Machine-learning estimates for possibly hypothetical materials (not calculations)

## a-Al₀.₆₆Sc₀.₂₅Mg₀.₀₉O₁.₄₅₅
ML-r2SCAN results
remark: a learned potential made the glass
energy of formation (E_form): -3.24 eV/atom